At the ML model of the study of adsorption in HSE06+D4 (starting from r²SCAN's structures) level, a (11-6)-oriented Cu2RuY8 surface (space group C2/m) shows an adsorption energy of S by HSE06+D4 of -3.88 eV.

According to ML-r²SCAN on a learned potential's paths, Au vacancy hopping in SnAu6Ba2Sb (space group C2/m) (path: the easiest) has a migration barrier of 0.47 eV.

According to ML-DFT (r2SCAN), TiTh3O8 (space group P-1) has an electronic permittivity by r2SCAN of 4.72.

At the ML-LAK level, KMgSb (space group P63/mmc) shows an energy of formation of -0.62 eV/atom.